crystal	symmetry	system	theory	remark	result
Zn2Sn3O8	P4332	-	ML-r2SCAN	-	bulk modulus K 127 GPa
Si-Ta-O-N glass (cation ratio Si:Ta = 98:2, N/(N+O) = 0.34)	-	-	ML-HSE06	a learned potential made the glass	predicted E_g including tail states 4.07 eV
NaNdSe2	R-3m	C dopant on a Se site (CSe)	an ML model of the study of a defect (r2SCAN+rVV10, against HSE06's band edges, with one trapped carrier's self-interaction removed)	further charges may be stable	energy of formation of the defect with the Fermi energy at the gap centre, in the growth limit that favours it 3.50 eV
AgIn2AsS2	I-4m2	Mg dopant on an In site (MgIn), under the most favorable growth conditions for the defect	ML-r2SCAN+rVV10 with HSE06 band edges	further charges may be stable	midgap formation energy 1.37 eV